Machine-learning estimates, not calculations

* Pmc21 AlGaN2(100) [wurtzite (11-20)] on I41/a CaZnF4(001): ML-estimated r²SCAN+rVV10 work of separation W_sep 2.9 J/m2
* SrHCl (001) [P4/nmm] with an AlInP₂ (112) [P4̄m2] [zincblende (110)] overlayer: ML-estimated r²SCAN+rVV10 work of separation W_sep 0.4 J/m2
* Hf (0001) coating on rhombohedral perovskite-type LaAlO₃ (101̄0): ML-estimated r²SCAN+rVV10 (remark: this method failed a lab check: a work of adhesion's change between two substrates) work of separation W_sep 2.4 J/m2
* BaF₂ (111) [Fm3̄m] with a ZrO₂ (101) [P4₂/nmc] overlayer: ML-estimated r²SCAN+rVV10 work of separation W_sep 1.1 J/m2
* Cmcm Hf3AlN(010) on Im-3m Na(110): ML-estimated r²SCAN+rVV10 work of separation W_sep 1.3 J/m2
* SmSI (0001) [R3̄m] with a Ti₂O (0001) [P3̄m1] overlayer: ML-estimated r²SCAN+rVV10 (remark: this method failed a lab check: work of separation) work of separation W_sep 1.2 J/m2
* TlAgTe (001) [Pnma] with an AlTaO₄ (010) [Pbcn] overlayer: ML-estimated r²SCAN+rVV10 work of separation W_sep 0.7 J/m2
* YbPd (111) [Pm3̄m] with a Nb₂GaC (0001) [P6₃/mmc] overlayer: ML-estimated r²SCAN+rVV10 work of separation W_sep 3.5 J/m2
* Im-3m K(111) on P63/mmc Zr(0001): ML-estimated r²SCAN+rVV10 work of separation W_sep 1 J/m2
* Pt (111) coating on ζ-Fe2N-type V₂C (111): ML-estimated r²SCAN+rVV10 (remark: this method has passed no lab check, and failed one on pairs that react) work of separation W_sep 4.5 J/m2
* CuInS₂ (101) [I4̄2d] with a NbSe₃ (101̄) [P2₁/m] overlayer: ML-estimated r²SCAN+rVV10 (remark: this method failed a lab check: work of separation) work of separation W_sep 0.3 J/m2
* P-1 HfZrO4(001) [baddeleyite (001)] on F-43m BeSe(100): ML-estimated r²SCAN+rVV10 work of separation W_sep 2.3 J/m2
* F-43m AgI(100) on Ia-3 AgSbF6(100): ML-estimated r²SCAN+rVV10 work of separation W_sep 0.4 J/m2
* GaO₂H (100) [Pnma] with a FeSi (100) [P2₁3] overlayer: ML-estimated r²SCAN+rVV10 work of separation W_sep 1 J/m2
* NaYS₂ (101̄1) [R3̄m] with a NbC (100) [Fm3̄m] overlayer: ML-estimated r²SCAN+rVV10 (remark: this method failed a lab check: work of separation) work of separation W_sep 0.5 J/m2
* TiGe₂ (010) [Fddd] with a Th (100) [Fm3̄m] overlayer: ML-estimated r²SCAN+rVV10 work of separation W_sep 2.4 J/m2
* MoB (001) [I4₁/amd] with a LiPb (112̄0) [R3̄m] overlayer: ML-estimated r²SCAN+rVV10 work of separation W_sep 1.9 J/m2
* CuPd(110) on LaAlO3(10−10) (rhombohedral perovskite structure): ML-estimated r²SCAN+rVV10 (remark: this method failed a lab check: a work of adhesion's change between two substrates) work of separation W_sep 1.2 J/m2
* Y₂O₃ (110) [Ia3̄] with a DyH₂ (110) [Fm3̄m] overlayer: ML-estimated r²SCAN+rVV10 (remark: this method failed a lab check: work of separation) work of separation W_sep 1.8 J/m2
* LaCrO₃ (001) [Pnma] with a TiO₂ (112) [I4₁/amd] overlayer: ML-estimated r²SCAN+rVV10 work of separation W_sep 1.5 J/m2
* TiSi₂ (010) [Cmcm] with a NbN (101̄1) [P6̄m2] overlayer: ML-estimated r²SCAN+rVV10 work of separation W_sep 3.5 J/m2
* CaS (100) [Fm3̄m] with a TaC (100) [Fm3̄m] overlayer: ML-estimated r²SCAN+rVV10 (remark: this method failed a lab check: work of separation) work of separation W_sep 0.6 J/m2
* Zr (101̄0) [P6₃/mmc] with a PtSe₂ (0001) [P3̄m1] overlayer: ML-estimated r²SCAN+rVV10 work of separation W_sep 2.4 J/m2
* ThGe (100) [Fm3̄m] with a BaNb₄O₆ (001) [P4/mmm] overlayer: ML-estimated r²SCAN+rVV10 work of separation W_sep 2.1 J/m2